At the ML-r2SCAN level, La4MgSn8 (Pmm2) shows a volume of 29.5 Å3/atom.